Machine-learning estimates, not calculations

estimated r2SCAN+rVV10 run on R-3m BaSiF6(10-10) on Fm-3m KCl(100) finished: W_sep = 0.22 J m-2
estimated r2SCAN+rVV10 run on I41/amd ScVO4(101) on Fm-3m SrF2(111) finished: W_sep = 0.95 J m-2
estimated r2SCAN+rVV10 run on Li(110) (Im-3m) on VB2(10-12) (P6/mmm) finished: W_sep = 2.76 J m-2
estimated r2SCAN+rVV10 run on K(110) (Im-3m) on VH2(111) (Fm-3m) finished: W_sep = 0.73 J m-2